Surrogate-model predictions

Calculations on a Mo_Hf-W_Hf pair in monoclinic hafnium oxide with surrogate HSE yield a pair binding energy ((Mo_Hf-W_Hf)^{3+} formed from Mo_Hf^{+} + W_Hf^{2+}, isolated defects minus complex) of -0.27 eV.

Calculations on a Mg_Sn-Zn_Sn pair in cassiterite (tin dioxide) with ML-predicted HSE yield a pair binding energy ((Mg_Sn-Zn_Sn)^{4-} formed from Mg_Sn^{2-} + Zn_Sn^{2-}, isolated defects minus complex) of -1.52 eV.

Calculations on Mn on Al's site next to interstitial N in alpha-Al2O3 (R-3c) with ML-estimated HSE yield a pair binding energy ((Mn_Al-N_i)^{2-} formed from Mn_Al^{-} + N_i^{-}, isolated defects minus complex) of -0.14 eV.

With surrogate HSE, we obtain for Ta on B's site next to interstitial H in BN (F-43m) (remark: shallow levels aren't counted) a transition level (3+/+) below Ec of 3.99 eV.

Calculations on Ca on Al's site next to Mn on Al's site in wurtzite AlN (P63mc) with ML-predicted HSE (remark: shallow levels aren't counted) yield a double acceptor level (−/2−) above Ev of 3.11 eV.

With estimated HSE, we obtain for a F_Se-Cu_i pair in cubic zinc selenide (remark: shallow levels aren't counted) a transition level (2+/0) above Ev of 1.6 eV.

With surrogate HSE, we obtain for a Cr_i-O_i pair in diamond cubic silicon (Fd-3m) (remark: shallow levels aren't counted) a donor level (+/0) above Ev of 1.13 eV.

Calculations on a Fe_Zr-W_Zr pair in monoclinic zirconia (P21/c) with ML-HSE yield a pair binding energy (neutral defects, isolated defects minus complex) of 2.84 eV.

With estimated HSE, we obtain for an O_Zr-V_O pair in monoclinic HZO (Pc) (an ordered alloy) (remark: shallow levels aren't counted) a triple acceptor level (2−/3−) above Ev of 4.39 eV.

With surrogate HSE, we obtain for a F_O-S_O pair in c-indium oxide (remark: shallow levels aren't counted) a transition level (7+/5+) above Ev of 0.46 eV.

Calculations on a Si_Zn-Li_i pair in wurtzite zinc oxide (P63mc) with ML-HSE yield a pair binding energy ((Si_Zn-Li_i)^{3+} formed from Si_Zn^{2+} + Li_i^{+}, isolated defects minus complex) of -1.03 eV.

With ML-estimated r²SCAN, we obtain for V_O-mediated Se_O diffusion in rutile germanium dioxide (P42/mnm) (+2 charge state) a migration barrier of 2.8 eV.

Calculations on Y on In's site next to Zn on Ga's site in CuAu-I ordered InGaAs2 (P-4m2) (an ordered alloy) with ML-predicted HSE yield a pair binding energy (p-type limit, EF = Ev, isolated defects minus complex) of -0.02 eV.

With ML-estimated HSE, we obtain for As on Ga's site next to interstitial vanadium (V, which isn't a vacancy) in beta-Ga2O3 (C2/m) (remark: shallow levels aren't counted) a transition level (5+/4+) above Ev of 1.41 eV.

With surrogate HSE, we obtain for a Cd_Si-P_Si pair in β-silicon nitride (remark: shallow levels aren't counted) an acceptor level (0/−) above Ev of 1.13 eV.

Calculations on Ag on Ga's site next to Be on Ga's site in wurtzite GaN (P63mc) with ML-HSE yield a pair binding energy ((Ag_Ga-Be_Ga)^{+} formed from Ag_Ga^{+} + Be_Ga^{0}, isolated defects minus complex) of 0.72 eV.